Neural-network predictions for known or invented materials (not simulated directly):

When V4Si3 in #220 is calculated with ML-DFT-r2SCAN, the net magnetic moment is 0.001 μB per atom. We ran ML-DFT-r2SCAN on Cs2In2O(SbO4)2 in #2 and found that its gap slope with pressure is 59 meV/GPa. When Sr3Ca15Al2Pd2Rh3 in #8 is calculated with ML-DFT-r2SCAN, the elastic constant (C12) is 17 GPa. We ran ML-r2SCAN+rVV10 with HSE06 band edges on Pm-3m BaSnO3(100) on Fm-3m CaF2(110) and found that its conduction offset (film less substrate) is -4.17 eV. When SrPb2I6 in R-3m is calculated with ML-r2SCAN+rVV10 shifted to the HSE06 gap, the onset of direct absorption at 10 per μm is 3.76 eV. When orthorhombic bismuth sulfide (100) deposited on tetragonal barium titanate (110) is calculated with ML-r2SCAN+rVV10 with HSE06 band edges, the conduction offset (film less substrate) is -0.50 eV. We ran ML-r2SCAN+rVV10 on CaScP in #139 and found that its reflectance (633 nm) is 23.6 %. We ran ML-DFT-r2SCAN on SrSeO3 in P21/c (at 300 K) and found that its lattice thermal conductivity (c) is 2.55 W/(m K).